ML estimates for real and hypothetical materials (not first-principles results).

With ML-DFT (r2SCAN), we obtain for Ca₄RuTe (space group P2₁/m) a width of the energy range where the principal components of Re ε differ in sign of 0.000 eV.

Calculations on the (101̄1) surface plane of Cu₃SeTaTe₃ (space group R3m) (from the bulk band edges) with ML-hybrid DFT (HSE06) yield an electron affinity of 3.13 eV.

With ML-r²SCAN+rVV10, we obtain for Cs₃F₆SbTe₃Tl₆ (space group C2) a splitting of the top two valence bands of 0.530 eV.

Calculations on Au₂SbY₂ (space group P4/mbm) with ML-DFT (r2SCAN) yield an interband imaginary permittivity ε″ at 3 eV of 12.8.

With ML-r²SCAN+rVV10, we obtain for Hf₂O₆Ti (space group P1̄) a magnetic moment of 0.000 μB/atom.

Calculations on O-site N (N_O) in Cd₃O₅Zr (space group P4/nmm) with ML-hybrid DFT (HSE06) (remark: further charges may be stable) yield a trap depth Ec − Et (+/0) of 1.41 eV.

Calculations on B₆C₈Mo₂Ni₂₀Ti₉ (space group P2/m) with ML-DFT (r2SCAN) yield a Debye temperature from the mean phonon frequency of 629 K.

Calculations on Nb₆PdW (space group C2/m) with ML-DFT (r2SCAN) yield a Fermi-level density of states g(EF) in the presence of SOC of 0.78 per eV per atom.

With ML-r²SCAN+U, we obtain for CsLaO₈W₂ (space group C2/c) a universal elastic anisotropy index of 0.57.

Calculations on Ge₃H₃LiSr₇ (space group Pnma) with ML-r²SCAN shifted to the HSE06 gap yield a long-wavelength refractive index of 3.21.

With ML-DFT (r2SCAN), we obtain for Ti4OS (space group I41md) an interband imaginary permittivity ε″ at 1.5 eV of 25.5.

Calculations on F₅MnMo (space group C2/c) with ML-r²SCAN+U and HSE06 yield an integrated intensity of the strongest infrared absorption band of 698 km/mol.